Estimates, from a fitted model

# ML-estimated highest phonon frequency [cm⁻¹]; ML-estimated volume per atom [Å³]; ML-estimated thermal conductivity [W/mK]
HfCSN, 1736 15.4 9
tetragonal Sr11C2N10 (space group P4_2/mnm, tetragonal), 1686 19.6 2.2
ZnSbO3, 711 12.7 3.0
RbAgB2, 1454 23 10
NaEu2Si4O10F, 1072 13.6 2.2
CsSi3NiBr15, 479 33 0.59
As2F12MnO4Se2, 1008 14.7 1.0
F2, 1108 15.2 2.3
Hf0.31Zr0.69SiO4, 1024 11.0 10
monoclinic C4H16In2MnO4S4 (space group C2/c, monoclinic), 2730 12.2 1.5
GeSb2O7, 881 11.9 12
Ba2LaFeO5, 680 16.9 2.2
GaTiS, 355 15.9 11
KNa2(OH)3, 3117 11.6 2.6
Ga0.539Sb2.55Bi0.45Te4, 165 31 0.63
Sm2CuS4, 340 21 1.3
AgAsF6, 700 14.0 1.1
Y3Tb5O12, 610 15.1 5.9
LiCd2ClO6, 1073 12.7 1.6
GaAs0.25P0.75, 374 21 25
K4SeI6, 185 41 0.47
Cl2O5 (space group P21/c), 1180 15.8 2.2
Nd3MgC, 343 27 2.8
Y0.97B0.03H1.92, 1231 11.8 34